Estimated by a model fitted to DFT

dysprosium dihydride (111) covered by palladium diantimonide (110) by surrogate r²SCAN+rVV10 -> ideal work of separation (W_sep) 1.79 J m⁻²
rhenium(0001) on top of titanium monoboride (210) (FeB type) by surrogate r²SCAN+rVV10 (remark: this method has passed no lab check, and failed one on pairs that react) -> separation work 5.64 J m⁻²
zirconium diselenide (0001) covered by copper dialuminide (110) by surrogate r²SCAN+rVV10 (remark: this method failed a lab check: work of separation) -> ideal work of separation (W_sep) 0.64 J m⁻²
yttrium chromite (110) covered by titanium aluminum carbide 312 (0001) by surrogate r²SCAN+rVV10 (remark: this method failed a lab check: work of separation) -> ideal work of separation (W_sep) 3.42 J m⁻²
strontium oxide (100) covered by Nb₅Ge₃(211) by surrogate r²SCAN+rVV10 (remark: this method failed a lab check: work of separation) -> ideal work of separation (W_sep) 1.19 J m⁻²
bismuth selenide (0001) covered by silver(100) by surrogate r²SCAN+rVV10 (remark: this method failed a lab check: work of separation) -> ideal work of separation (W_sep) 0.79 J m⁻²
titanium monoxide (001) covered by TbHg(110) by surrogate r²SCAN+rVV10 -> ideal work of separation (W_sep) 2.48 J m⁻²
LaMg(100) covered by IrGe₄(101̄0) by surrogate r²SCAN+rVV10 -> ideal work of separation (W_sep) 2.9 J m⁻²
manganese titanate (011̄2) covered by tantalum(V) nitride (001) by surrogate r²SCAN+rVV10 -> ideal work of separation (W_sep) 1.83 J m⁻²
P-3m1 HfTe2(0001) on Cmc21 Si2N2O(110) by surrogate r²SCAN+rVV10 (remark: this method failed a lab check: work of separation) -> ideal work of separation (W_sep) 0.47 J m⁻²
Imma BaAg2(011) on Fm-3m Ar(111) by surrogate r²SCAN+rVV10 (remark: this method failed a lab check: work of separation) -> ideal work of separation (W_sep) 0.15 J m⁻²
Pm-3m TmAu(100) on Fm-3m Mg2Sn(110) by surrogate r²SCAN+rVV10 (remark: this method failed a lab check: work of separation) -> ideal work of separation (W_sep) 1.88 J m⁻²
silver bromide (111) covered by niobium disilicide (0001) by surrogate r²SCAN+rVV10 (remark: this method failed a lab check: work of separation) -> ideal work of separation (W_sep) 1.36 J m⁻²
hafnium disulfide (0001) covered by cesium hexachloroplumbate(IV) (111) by surrogate r²SCAN+rVV10 -> ideal work of separation (W_sep) 0.22 J m⁻²
tristrontium silicate (101) covered by niobium phosphide (001) by surrogate r²SCAN+rVV10 (remark: this method failed a lab check: work of separation) -> ideal work of separation (W_sep) 1.95 J m⁻²
germanium(100) covered by silicon(110) by surrogate r²SCAN+rVV10 -> ideal work of separation (W_sep) 1.97 J m⁻²
barium nickelate (101̄0) covered by La₄Ti₃O₁₂(0001) by surrogate r²SCAN+rVV10 -> ideal work of separation (W_sep) 1.02 J m⁻²
LaZn₅(101̄0) covered by SrSn₂As₂(0001) by surrogate r²SCAN+rVV10 -> ideal work of separation (W_sep) 1.28 J m⁻²
Ba₃GeO(010) covered by TbHg(100) by surrogate r²SCAN+rVV10 (remark: this method failed a lab check: work of separation) -> ideal work of separation (W_sep) 1.43 J m⁻²
germanium difluoride (100) covered by LuMg(100) by surrogate r²SCAN+rVV10 (remark: this method failed a lab check: work of separation) -> ideal work of separation (W_sep) 3.81 J m⁻²
Cmcm TiSi2(021) on C2221 Y3TaO7(100) by surrogate r²SCAN+rVV10 (remark: this method failed a lab check: work of separation) -> ideal work of separation (W_sep) 1.33 J m⁻²
lead bromide (100) covered by V₃S(110) by surrogate r²SCAN+rVV10 (remark: this method failed a lab check: work of separation) -> ideal work of separation (W_sep) 0.79 J m⁻²
Pnma IrGe(001) on I-42d ZnGeP2(100) by surrogate r²SCAN+rVV10 (remark: this method failed a lab check: work of separation) -> ideal work of separation (W_sep) 2.27 J m⁻²
osmium monosilicide (110) covered by pentamolybdenum trisilicide (110) by surrogate r²SCAN+rVV10 (remark: this method failed a lab check: work of separation) -> ideal work of separation (W_sep) 5.05 J m⁻²
BaAu₂O₄(110) covered by magnesium tungstate (010) by surrogate r²SCAN+rVV10 -> ideal work of separation (W_sep) 0.73 J m⁻²
Ag₂SiS₃(001) covered by TiRu(100) by surrogate r²SCAN+rVV10 (remark: this method failed a lab check: work of separation) -> ideal work of separation (W_sep) 2.55 J m⁻²
hafnium nitride (100) covered by CaTi₂O₄(010) by surrogate r²SCAN+rVV10 -> ideal work of separation (W_sep) 2.63 J m⁻²
InGaP₂(112) [zincblende (110)] covered by V₃B₂(201) by surrogate r²SCAN+rVV10 (remark: this method failed a lab check: work of separation) -> ideal work of separation (W_sep) 2.61 J m⁻²
scandium monosilicide (010) covered by silicon ditelluride (011̄1) by surrogate r²SCAN+rVV10 -> ideal work of separation (W_sep) 1.78 J m⁻²
chromium dioxide (110) covered by nickel monoaluminide (110) by surrogate r²SCAN+rVV10 -> ideal work of separation (W_sep) 2.21 J m⁻²
indium monosulfide (101) covered by copper aluminum ditelluride (103) by surrogate r²SCAN+rVV10 -> ideal work of separation (W_sep) 0.38 J m⁻²
Pnnm Pd2B(101) on Im-3m Mo(110) by surrogate r²SCAN+rVV10 -> ideal work of separation (W_sep) 4.28 J m⁻²